Machine-learning estimates, not calculations

Formula, Space group, Case, Method, Result
"SiGe, ordered as zinc blende (the real alloy is random)", -, F_i interstitial beside a Be atom at an interstitial site, ML-predicted HSE06, binding energy (positive if they attract) (Fermi level at mid-gap) 0.86 eV
monoclinic HfO2, P21/c, single Cd atom replacing Hf immediately neighbouring the P-on-O substitution, surrogate HSE06, binding energy (positive if they attract) (Fermi level at mid-gap) 0.99 eV
wurtzite GaN, P63mc, interstitial Li atom immediately neighbouring Nb on the Ga sublattice, ML-estimated HSE06, binding energy (positive if they attract) (between neutral defects) 0.27 eV
alpha-Al2O3, -, Y_Al substitution paired with an Al interstitial, surrogate HSE06, E_B (neutral) 1.03 eV
bulk 2H-MoS2, -, H interstitial paired with interstitial K, ML-estimated HSE06, neutral binding energy 1.04 eV
β-Si3N4, -, complex of substitutional Sn on the Si site and the Hf-on-Si substitution at nearest-neighbour separation, surrogate HSE06, binding energy (positive if they attract) (Hf_Si(0) + Sn_Si(-2) → Hf_Si–Sn_Si(-2)) 0.48 eV
4H-SiC, P63mc, As_Si-Au_C pair, ML-predicted HSE06, defect-pair binding energy for As_Si(+1) + Au_C(-1) → As_Si–Au_C(0) 1.35 eV
α-quartz SiO2, -, Br_O-S_O complex, surrogate HSE06, reaction energy gain for Br_O(-1) + S_O(0) → Br_O–S_O(-1) 0.6 eV
zinc-blende InP, F-43m, complex of Nb substituting for In and Sn replacing an In atom, ML-estimated HSE06, "complex binding energy, Nb_In(+1) + Sn_In(+1) → Nb_In–Sn_In(+2) -0.25 eV"
beta-Ga2O3, C2/m, complex of the Cu-on-Ga substitution and the O vacancy at nearest-neighbour separation, estimated HSE06, pair binding energy at total charge +2 0.88 eV
"Hf0.5Zr0.5O2 in hafnia's polar orthorhombic form, with Hf and Zr in alternate (001) planes", -, nearest-neighbor pair of a Hf interstitial and Cu in place of one Zr atom, estimated HSE06, stabilization energy of the pair in Cu_Zr(-3) + Hf_i(+1) → Cu_Zr–Hf_i(-2) 1.96 eV
sinoite (Si2N2O), -, In occupying one Si site with the In_Si substitutional defect as its nearest neighbour, ML-estimated HSE06, binding energy (positive if they attract) (In_Si(0) + In_Si(0) → In_Si–In_Si(0)) 0.41 eV
diamond-cubic Ge, Fd-3m, "vanadium (V, which isn't a vacancy) on Ge's site next to interstitial Ni", ML-predicted HSE06, binding energy Eb for vanadium_{Ge}^- + Ni_{i}^0 ⇌ (vanadium_{Ge}–Ni_{i})^- (positive means attraction) 0.32 eV
monoclinic ZrO2, -, P substituting for O and a single Ca atom replacing Zr side by side, estimated HSE06, pair binding energy at total charge +5 3.15 eV
Si-I, -, complex of the Li_i defect and one Li atom in an interstitial position at nearest-neighbour separation, estimated HSE06, binding energy for Li_i(+1) + Li_i(+1) → Li_i–Li_i(+2) -0.39 eV
cubic diamond (C), -, complex of the B-on-C substitution and Au occupying one C site at nearest-neighbour separation, ML-HSE06, binding energy of the complex formed via Au_C(+1) + B_C(-1) → Au_C–B_C(0) 2.45 eV
bixbyite Y2O3, -, Na on Y's site next to a vacancy of Y, ML-HSE06, binding energy for all-neutral constituents 1.66 eV
CuAu-I ordered InGaAs2, P-4m2, "Zn on the Ga sublattice directly beside one La atom in place of a host Ga atom, an ordered alloy", ML-estimated HSE06, reaction energy gain for La_Ga(0) + Zn_Ga(-1) → La_Ga–Zn_Ga(-1) 0.03 eV
rutile GeO2, -, single O atom replacing Ge in the first coordination shell of Mg at a site normally held by Ge, estimated HSE06, binding energy for Mg_Ge(-2) + O_Ge(0) → Mg_Ge–O_Ge(-2) 0.93 eV
C-type Sc2O3, -, Mn interstitial beside a F atom occupying an O site, ML-predicted HSE06, pair binding energy at total charge +4 -0.75 eV
bulk 2H-WS2, -, nearest-neighbor pair of substitutional niobium on the tungsten sublattice and beryllium in place of one tungsten atom, ML-HSE06, binding energy (positive if they attract) (Be_W(0) + Nb_W(-1) + h⁺ → Be_W–Nb_W(0)) 0.36 eV
wurtzite AlN, -, single K atom replacing Al and the Se_N substitutional defect side by side, surrogate HSE06, binding energy (positive if they attract) (between neutral defects) 4.97 eV
bulk 2H-WSe2, -, Nb on W's site next to Sr on W's site, ML-estimated HSE06, binding energy for Nb_W(-1) + Sr_W(-2) → Nb_W–Sr_W(-3) -0.83 eV